Estimates for ideal, clean interfaces

crystal; method; remark; result
Ba3P4 (010)/LaAsTe (001) interface; surrogate r2SCAN+rVV10; -; separation work 0.88 J/m2
ScPd3 (111)/Bi (01-12) interface; surrogate r2SCAN+rVV10; -; separation work 1.99 J/m2
Rh (111)–B-ended ReB2 (0001) (rhenium diboride structure) interface; surrogate r2SCAN+rVV10; this method has passed no lab check, and failed one on pairs that react; ideal work of separation (W_sep) 4.05 J/m2
Fm-3m HfN(100) on Pna21 MgSiN2(010); surrogate r2SCAN+rVV10; this method failed a lab check: work of separation; separation work 1.75 J/m2
P6/mmm AlB2(0001) on Im-3m K(110); surrogate r2SCAN+rVV10; -; separation work 1.32 J/m2
LiPb (11-20)/Co2MnAl (110) interface; surrogate r2SCAN+rVV10; -; separation work 1.9 J/m2
TiSi (110)/MnTiO3 (10-14) interface; surrogate r2SCAN+rVV10; this method failed a lab check: work of separation; separation work 1.98 J/m2
CrB (021)/VB2 (10-11) interface; surrogate r2SCAN+rVV10; -; separation work 5.3 J/m2
LaCuOSe (102)/RbF (100) interface; surrogate r2SCAN+rVV10; -; separation work 0.55 J/m2
KF (100)/monoclinic Al2O3 (100) interface; surrogate r2SCAN+rVV10; -; separation work 0.61 J/m2
WTe2 (001)/RbDyO2 (10-11) interface; surrogate r2SCAN+rVV10; this method failed a lab check: work of separation; separation work 0.29 J/m2
BaPd (111)/Nb2B3 (010) interface; surrogate r2SCAN+rVV10; -; separation work 2.37 J/m2
Sr (10-10)/Bi2O2Te (112) interface; surrogate r2SCAN+rVV10; this method failed a lab check: work of separation; separation work 2.04 J/m2
CuTe (001)/TaRu (110) interface; surrogate r2SCAN+rVV10; -; separation work 1.92 J/m2
NiSi (011)/Zn2V2O7 (111) interface; surrogate r2SCAN+rVV10; this method failed a lab check: work of separation; separation work 1.62 J/m2
Ba4Ta2O9 (0001)/ilmenite-type CaSnO3 (01-12) interface; surrogate r2SCAN+rVV10; -; separation work 1.05 J/m2
Dy (10-11)/HfSe2 (0001) interface; surrogate r2SCAN+rVV10; this method failed a lab check: work of separation; separation work 1.83 J/m2
P-6m2 LiPd(0001) on P42/mnm TaO2(100); surrogate r2SCAN+rVV10; -; separation work 1.58 J/m2
AlB2 (10-11)/SrBiO3 (10-1) interface; surrogate r2SCAN+rVV10; this method failed a lab check: work of separation; separation work 3.61 J/m2
AgIn5Se8 (001)/ZnGa2O4 (100) interface; surrogate r2SCAN+rVV10; -; separation work 0.61 J/m2
Rh2P (100)/Ru5Si3 (110) interface; surrogate r2SCAN+rVV10; -; separation work 4.93 J/m2
Cmc21 BaZnF4(010) on Fm-3m LiH(100); surrogate r2SCAN+rVV10; -; separation work 0.56 J/m2
NiSi2 (111)/RbHoO2 (0001) interface; surrogate r2SCAN+rVV10; this method failed a lab check: work of separation; separation work 0.46 J/m2
ZnSiO3 (110)/ZnCN2 (110) interface; surrogate r2SCAN+rVV10; -; separation work 0.85 J/m2